Surrogate-model predictions for materials that may not exist (not first-principles results)

With ML-r2SCAN shifted to the HSE06 gap, we obtain for AgYZnP2 in P3m1 a n⊥c (λ = 589 nm) of 4.7. Calculations on Rb2LiPu3O12 in R-3m with ML-r2SCAN shifted to the HSE06 gap yield a n⊥c (λ = 589 nm) of 2.4. Calculations on Ra3La4O9 in R3 with ML-r2SCAN shifted to the HSE06 gap yield a n⊥c (λ = 589 nm) of 2.0. Calculations on Rb3CsZn2F8 in P-3m1 with ML-r2SCAN shifted to the HSE06 gap yield a n⊥c (λ = 589 nm) of 1.4. With ML-r2SCAN+rVV10 shifted to the HSE06 gap, we obtain for Ca2SnF6 in P-31m a n⊥c (λ = 589 nm) of 1.6. With ML-r2SCAN+U shifted to the HSE06 gap, we obtain for BiVO3 in R3 a n⊥c (λ = 589 nm) of 2.7. With ML-r2SCAN+U shifted to the HSE06 gap, we obtain for Ca2MnWO6 in I4mm a n⊥c (λ = 589 nm) of 2.2. With ML-r2SCAN+rVV10 shifted to the HSE06 gap, we obtain for BaMgSe2 in R3m a n⊥c (λ = 589 nm) of 2.4. Calculations on AmOF in R-3m with ML-r2SCAN shifted to the HSE06 gap yield a n⊥c (λ = 589 nm) of 2.0. With ML-r2SCAN shifted to the HSE06 gap, we obtain for Ac3Si6N11 in P4bm a n⊥c (λ = 589 nm) of 2.2. With ML-r2SCAN shifted to the HSE06 gap, we obtain for K2BaPa2CuO8 in I4mm a n⊥c (λ = 589 nm) of 1.9. Calculations on Fr2NaTaTe4 in I-42m with ML-r2SCAN+rVV10 shifted to the HSE06 gap yield a n⊥c (λ = 589 nm) of 2.8.